Formula; Space group; Case; Theory; Defect formation energy [eV]
Ac3 Al2 Ga3 O12; Ia-3d; neutral O vacancy defect, O-rich; ML-r2SCAN meta-GGA; 5.15
Ca1 Cu5 Mg4 Rh15 Y12; P-6; neutral Cu vacancy defect, Cu-rich; ML-r2SCAN meta-GGA; 0.64
zirconia; P42/mnm; neutral O vacancy defect, O-rich; ML-HSE06 hybrid DFT; 6.82
Al6 Ba3 Si6 Ta1 W3; P-4; neutral Ba vacancy defect, Ba-rich; ML-r2SCAN meta-GGA; 2.80
Ni3 Ru7; C2/m; neutral Ni vacancy defect, Ni-rich; ML-r2SCAN meta-GGA; 1.87
Sm3MnGa7S16; P63; neutral S vacancy, S-rich; ML-r2SCAN meta-GGA; 2.31
Ru1 Zn15; P-6m2; neutral Ru vacancy defect, Ru-rich; ML-r2SCAN meta-GGA; 1.19
Ni7 Se4; P21212; neutral Ni vacancy defect, Ni-rich; ML-r2SCAN meta-GGA; 0.00
Au3 Ge4 La2 Rh1; P-4m2; neutral Rh vacancy defect, Rh-rich; ML-r2SCAN meta-GGA; 1.00
S4 Ti5; P-3; neutral Ti vacancy defect, Ti-rich; ML-r2SCAN meta-GGA; 1.07
Cu1 Hf2 Ni2; Immm; neutral Cu vacancy defect, Cu-rich; ML-r2SCAN meta-GGA; 1.54
Ga2 Sr1 Zn1; I4/mmm; neutral Sr vacancy defect, Sr-rich; ML-r2SCAN+rVV10; 2.61
Ge3 K2 O9 Ti1; P63/m; neutral O vacancy defect, O-rich; ML-r2SCAN meta-GGA; 3.30
Mg3VSn; Cmcm; neutral Mg vacancy, Mg-rich; ML-GGA-PBEsol; 0.83
indium niobate; Pbcn; neutral O vacancy defect, O-rich; ML-r2SCAN meta-GGA; 4.81
Ag2 Ge1 S3 Se1 Zn1; Cm; neutral Ag vacancy defect, Ag-rich; ML-r2SCAN meta-GGA; 0.51
In1 O3 Sb1; Pnma; neutral Sb vacancy defect, Sb-rich; ML-r2SCAN+rVV10; 4.68
Al3 Hf1 Zr5; P63/mcm; neutral Hf vacancy defect, Hf-rich; ML-r2SCAN meta-GGA; 1.87
Na4 O5 Te1; C2/c; neutral O vacancy defect, O-rich; ML-r2SCAN meta-GGA; 2.90
B2 O7 Sn2; Fd-3m; neutral O vacancy defect, O-rich; ML-r2SCAN meta-GGA; 4.21
Mo2 Ni3 Pd3 W1; Ama2; neutral Ni vacancy defect, Ni-rich; ML-r2SCAN meta-GGA; 1.89
C6 Li2 Ti1; P-31m; neutral C vacancy defect, C-rich; ML-r2SCAN meta-GGA; 0.98
Cd2FeNbO6; P21/c; neutral O vacancy, O-rich; ML-r2SCAN meta-GGA; 4.16
N2 Si1 Y1; I-42d; neutral N vacancy defect, N-rich; ML-r2SCAN meta-GGA; 3.48
Be1 C4 Mg3 N8 W8; Pmmm; neutral N vacancy defect, N-rich; ML-r2SCAN meta-GGA; 2.28
Rb2CuTiO4; P-3m1; neutral O vacancy, O-rich; ML-r2SCAN meta-GGA; 2.57
Al1 O8 W3; P-1; neutral O vacancy defect, O-rich; ML-r2SCAN+U; 5.53
As4 N3 Nb1 O20; P21; neutral O vacancy defect, O-rich; ML-r2SCAN meta-GGA; 0.81
Hf1 La2 O7 Pd1; Imma; neutral O vacancy defect, O-rich; ML-r2SCAN meta-GGA; 2.26
Co1 Sn1; Cmcm; neutral Sn vacancy defect, Sn-rich; ML-r2SCAN meta-GGA; 1.86
Ga1 S1 Zr1; P4/nmm; neutral S vacancy defect, S-rich; ML-r2SCAN meta-GGA; 3.84
K2MgSiS4; I-42m; neutral Mg vacancy, Mg-rich; ML-r2SCAN+rVV10; 5.67